Cr impurity in Ag at T = 850 K; ML-r²SCAN; ΔG_seg at grain boundaries -0.03 eV
Ru impurity in Ir at T = 600 K; ML-r²SCAN; ΔG_seg at grain boundaries -0.07 eV
K impurity in Ni at T = 500 K; ML-r²SCAN; ΔG_seg at grain boundaries -2.02 eV
Ni impurity in Mo at T = 650 K; ML-r²SCAN; ΔG_seg at grain boundaries -1.21 eV
Ir impurity in Al at T = 750 K; ML-r²SCAN; ΔG_seg at grain boundaries -0.62 eV
F in hcp Co at 600 K; ML-r²SCAN; ΔG_seg at grain boundaries -1.13 eV
K in an hcp Co matrix (T = 500 K); ML-r²SCAN; ΔG_seg at grain boundaries -1.76 eV
H impurity in Ag at T = 550 K; ML-r²SCAN; ΔG_seg at grain boundaries 0.00 eV
Mg in Ni at 400 K; ML-r²SCAN; ΔG_seg at grain boundaries -0.61 eV
Si in Ni at 900 K; ML-r²SCAN; ΔG_seg at grain boundaries -0.38 eV
Pb impurity in Ti at T = 650 K; ML-r²SCAN; ΔG_seg at grain boundaries -0.35 eV
C in Mo at 650 K; ML-r²SCAN; ΔG_seg at grain boundaries -2.25 eV